formula  space group  method  ΔEf [eV/atom]
CrYS3  Pnma  ML-r²SCAN  -1.7
CaLa7O4  R3m  ML-r²SCAN  -2.0
Cu2NiPa2  C2/m  ML-r²SCAN  -0.1
Sr3BeN3  C2/m  ML-r2SCAN+rVV10  -0.8